Estimates, from a fitted model

For each compound: ML-estimated nanoindentation hardness [GPa]; ML-estimated shear modulus [GPa]
Cu0.15Ag0.85 1.50 33.0
HoNiPd2 3.85 58
AsH2NaO4 1.61 16.6
Ga0.04Si0.96 9.0 53
SnZn5 2.09 25.0
CaPd 1.58 22.4
Tl2SiAs2S6 0.60 11.5
BaIrAu 3.45 28.4
CdSb2Sn 2.15 18.5
TaW3 6.5 136
N2Y 11.7 84
Al3C18Nb8Ti13 11.0 147
Ta0.02V0.98C 30.6 206
AgAlBa2Ge2 2.94 27.5
Ti1.08Nb0.9Cr3.82In0.2 9.4 80
As6GaMo3Sb 6.2 75
Ce0.7Sm0.3Cu1.11As2 3.74 43.7
CPd6Sc2 (Fm-3m, cubic) 4.76 56
Co0.05Fe1.96Mn0.03Mo2.98O8 6.2 55
CaO12Ti4Zn3 9.4 97
Zr2.44Ni2Sn0.56 8.7 52
Hf2.6Ni2Sn0.4 10.0 66
Sc0.23Al1.77 2.07 45.5
DyLu 0.63 26.2